Estimates, from a fitted model

compound | ML-estimated bandgap [electron volts]
PtNaRb2Br7: 1.68
VSb2PCl14: 2.45
BaLiSbSe2.9S0.1: 1.66
KLaSi0.51Ge0.49O4: 5.79
Al2SnSe4: 2.19
Sr4BaO5: 4.92
Ag2CdSnS4: 1.82
V4InSe8: 0.18
Cs2Si2SnSe6: 2.20
In0.6Ga1.4GePbS6: 2.41
TmC0.2N0.8: 1.15
Sn3Rb2Br12O: 3.09
GaBr3H9N3 (P-1): 4.59
WInCs5O7: 3.76
BCsK2O3: 4.58
Yb2PAuS7: 1.79
NiTePdO6: 1.65
Ag5PS3.88Te0.12Cl2: 2.63
CsB3PbSe7: 1.99
Gd0.31Dy0.69VO4: 3.59
As0.96Bi0.04OsS: 1.21
In2Te0.03Se2.97: 1.70
S2Mn2Se3O15: 4.02
WBa3Br2O5: 4.13
Na4GeSe4 (Pnma): 2.45
PtPdCr3Cs3S8: 1.12
LiHg2AlTe4: 1.17
HgEuGeS4: 2.35
HOsI8N2O3F6: 1.43
Co3B50C8: 2.24
InSb0.73As0.27: 0.12
Ba0.9Ga0.1O: 4.04